amorphous As58Ga5Te37 was studied in ML-r2SCAN+D3 (remark: a learned potential made the glass), where its estimated Eg (without band tails) equals 1.09 eV.
Ga₂₄Ge₁₉Se₅₇ glass was studied in ML-r2SCAN+D3 (remark: a learned potential made the glass), where its estimated Eg (without band tails) equals 1.86 eV.
Within ML-r²SCAN, La₀.₅Al₀.₄₄Ti₀.₀₆O₁.₁₇N₀.₂₄ glass (remark: a learned potential made the glass) is found to have an estimated band gap Eg including band-tail states of 3.01 eV.
Within ML-HSE06, amorphous Si22As3S27Te48 (remark: a learned potential made the glass) is found to have an estimated Eg (without band tails) of 1.95 eV.
Within ML-HSE06, amorphous Ga35S45Se20 (remark: a learned potential made the glass) is found to have an estimated Eg (without band tails) of 2.70 eV.
Within ML-r2SCAN+D3, amorphous As34Ga12Ge12Te20S22 (remark: a learned potential made the glass) is found to have an estimated Eg (without band tails) of 1.33 eV.
Within ML-HSE06, As₂₄Si₁₂S₅₆Se₈ glass (remark: a learned potential made the glass) is found to have an estimated Eg (without band tails) of 2.92 eV.
Ge₂₅Ga₁₃Te₃₆S₂₆ glass was studied in ML-HSE06 (remark: a learned potential made the glass), where its estimated Eg (without band tails) equals 1.62 eV.
amorphous Ge17Si6S61Te16 was studied in ML-HSE06 (remark: a learned potential made the glass), where its estimated Eg (without band tails) equals 2.43 eV.
66.7SiO₂-10.7Ta₂O₅-8.3Y₂O₃-14.3TiO₂ glass (mol%) was studied in ML-HSE06 (remark: a learned potential made the glass), where its estimated band gap Eg including band-tail states equals 4.74 eV.
amorphous Si18Te82 was studied in ML-HSE06 (remark: a learned potential made the glass), where its estimated Eg (without band tails) equals 1.44 eV.
Ge₄₀Si₁₃Se₃₃S₁₄ glass was studied in ML-HSE06 (remark: a learned potential made the glass), where its estimated Eg (without band tails) equals 1.90 eV.